Formula & Symmetry & Case & Functional & Remark & Result \\
\hline
a-HfO$_2$ with a CuNi overlayer, with 7 interfacial O atoms per nm² & - & - & ML-r2SCAN meta-GGA & a learned potential made the glass & work of separation with slabs frozen at the interface geometry 2.68 J/m^2 \\
In$_{0.5}$Al$_{0.1875}$Ga$_{0.3125}$As/Ga$_{0.75}$Al$_{0.25}$Sb, strained to InP (001) & - & - & ML-HSE06 with spin–orbit coupling & this method failed a lab check & barrier height for holes going from In$_{0.5}$Al$_{0.1875}$Ga$_{0.3125}$As to Al$_{0.25}$Ga$_{0.75}$Sb -0.85 eV \\
In$_5$Co$_2$Al$_5$TeS$_{17}$ & P1 & - & ML-HSE06 hybrid DFT & - & predicted band gap E$_g$ 1.82 eV \\
CuS$_2$I & P2$_1$/c & - & ML-DD-r2SCANH with spin-orbit coupling & - & predicted band gap E$_g$ 1.82 eV \\
Os(0001)–CeO$_2$(110) interface & - & - & ML-r2SCAN+rVV10 with HSE06 band edges & - & n-type barrier height 0.83 eV \\
Pnma NiSi(001) on P-43m Cu3TaS4(110) & - & - & ML-r2SCAN+rVV10 with HSE06 band edges & this method failed a lab check & n-type barrier height 1.25 eV \\
a-HfO$_2$ with a BaSi$_3$ overlayer, with 4.5 interfacial O atoms per nm² & - & - & ML-r2SCAN meta-GGA & a learned potential made the glass & work of separation with slabs frozen at the interface geometry 2.58 J/m^2 \\
Ru$_6$Gd$_5$Zn$_2$Al$_2$Ge$_3$ & P4/mmm & - & ML-GGA-PBEsol & - & electrical resistivity at 300 K 57 uOhm cm \\
ZnAl$_2$Si$_2$ & P$\bar{3}$m1 & - & ML-r2SCAN meta-GGA & - & predicted band gap E$_g$ 0.00 eV \\
Fd$\bar{3}$m Ge(110)/Fm$\bar{3}$m SrS(100) heterojunction & - & - & ML-r2SCAN+rVV10 with HSE06 band edges & - & barrier height for holes going from Ge to SrS 2.08 eV \\
C5A3 (Ca$_5$Al$_6$O$_{14}$) & - & (010) slab & ML-r2SCAN meta-GGA & - & ionization potential (IP) 5.56 eV \\
Fr4Ba2Rh6Se3S8 & P-1 & - & ML-r2SCAN meta-GGA & - & isotopically pure average lattice thermal conductivity at 300 K (r2SCAN, BTE) 0.79 W/mK \\
AlCdFe$_2$P$_3$O$_{13}$ & C2/c & - & ML-r2SCAN+U & - & hole effective mass m$_p$* 5.4 mₑ \\
Ba$_2$IrN$_2$(100) surface & I4/mmm & - & ML-r2SCAN meta-GGA & - & work function φ 2.06 eV \\
P$\bar{3}$m1 SrMg$_2$Sb$_2$(0001)/P$\bar{3}$m1 MgAl$_2$C$_2$(0001) heterojunction & - & - & ML-r2SCAN+rVV10 with HSE06 band edges & - & barrier height for holes going from SrMg$_2$Sb$_2$ to MgAl$_2$C$_2$ 0.22 eV \\
MnHf$_3$S$_4$(001) surface & Pmm2 & - & ML-RPBE & - & DFT (RPBE) adsorption energy for H* -0.38 eV \\
ClFeIrF6 & P-31c & - & ML-r2SCAN+U & without LO-TO splitting & highest optical phonon frequency at Γ 616 cm^-1 \\
Nb$_7$Sb$_3$Te$_8$Mo$_8$ & Pmmm & - & ML-GGA-PBEsol & - & electrical resistivity at 300 K 119 uOhm cm \\
amorphous SrO–SiO$_2$–Al$_2$O$_3$ (49.7 mol% SrO, 46.6 mol% SiO$_2$, 3.6 mol% Al$_2$O$_3$) & - & - & ML-r2SCAN+rVV10 & a learned potential made the glass & Young's modulus (Y) 64 GPa \\
amorphous Sb$_{26}$Te$_{74}$ (at.%) & - & - & an ML model of a learned potential & - & ρ$_{mass}$ 6.09 g/cm3 \\
Sr$_3$MoTe$_5$ & I4/mcm & - & ML-r2SCAN meta-GGA & - & K$_0$ 29.1 GPa \\
amorphous Si$_{24}$As$_9$S$_{67}$ (at.%) & - & - & ML-r2SCAN+D3 & a learned potential made the glass & energy of formation -0.47 eV atom⁻¹ \\
CsGeCl3 & R3c & (11-20) surface & ML-r2SCAN+rVV10 & - & specific surface energy 0.17 J/m^2 \\
ThTaB$_4$(11$\bar{2}$4) surface & P6/mmm & - & ML-r2SCAN meta-GGA & - & work function φ 3.33 eV \\